According to ML-r2SCAN with HSE06 band edges, a substitutional fluorine impurity at the oxygen site (F_O) in Nb₂O₈ZnZr (No. 3) (remark: further charges may be stable) has a transition level above valence band (+1/0) of 4.06 eV.

According to ML-DFT-r2SCAN, amorphous Al₀.₄₉Si₀.₃₄Ta₀.₁Y₀.₀₇Ox (remark: a learned potential made the glass) has a formation energy of -3.07 eV/atom.

According to ML-r2SCAN+rVV10, Ti-ended TiB₂(0001) with a Cd(0001) overlayer (remark: this method failed a lab check) has a work of separation of 3.02 J/m².

At the ML-DFT-r2SCAN level, AlGaN₂(0001) with a ZrSi overlayer shows an interface energy of 0.87 J/m².